Surrogate-model predictions

We ran ML-r2SCAN+rVV10 on a tetragonal Zr$_{9}$S$_{2}$ (001)/tetragonal ZrSiS (001) junction and found that its work of separation is 2.29 J/m².

We ran ML-r2SCAN+rVV10 on a cubic Nb$_{3}$Te (100)/cubic NdZn (110) junction and found that its work of separation is 2.74 J/m².